## C₁₀H₁₅AuClOP (P1̄), O vacancy hopping, ion charge: -2, path: the easiest
ML-HSE06 on a learned potential's paths results
E_mig: 1.22 eV

## La3Ir2O (C2/c), O migration by the vacancy mechanism, path: the easiest
ML-r2SCAN on a learned potential's paths results
E_mig: 2.10 eV

## Sc2O3 (Ia-3), Sc migration by the vacancy mechanism, charge: 3, path: the easiest
ML-r2SCAN on a learned potential's paths results
E_mig: 2.32 eV

## Mn₃Au₄ (I4/mmm), interstitial Mn diffusion, path: the easiest
ML-r2SCAN on a learned potential's paths results
E_mig: 0.70 eV

## Sn(NO₃)₂ (P2₁3), N vacancy hopping, ion charge: 2, path: the easiest
ML-HSE06 on a learned potential's paths results
E_mig: 1.05 eV

## Na₆Cd₃Te₃As₂ (P312), interstitial Na diffusion, ion charge: 3, path: the easiest
ML-HSE06 on a learned potential's paths results
E_mig: 0.31 eV

## TlLaSiSe₄ (P2₁), La vacancy hopping, ion charge: 2, path: the easiest
ML-HSE06 on a learned potential's paths results
E_mig: 1.30 eV

## ZnMoO4 (P2/c), Zn migration by the vacancy mechanism, charge: 2, path: the easiest
ML-HSE06 on a learned potential's paths results
E_mig: 1.21 eV

## Be4AlAsSe4 (I-4), Al migration by the vacancy mechanism, charge: 2, path: the easiest
ML-r2SCAN+rVV10 on a learned potential's paths results
E_mig: 1.79 eV

## AgZn₂AlSe₄ (I4̄2m), interstitial Ag diffusion, ion charge: 1, path: the easiest
ML-r2SCAN+rVV10 on a learned potential's paths results
E_mig: 0.14 eV

## Mg₆TeSe₂S₃ (Fmmm), interstitial Mg diffusion, ion charge: 2, path: the easiest
ML-HSE06 on a learned potential's paths results
E_mig: 0.59 eV

## HgZrGeO5 (R-3m), Hg migration by the interstitial mechanism, charge: 2, path: the easiest
ML-r2SCAN on a learned potential's paths results
E_mig: 0.51 eV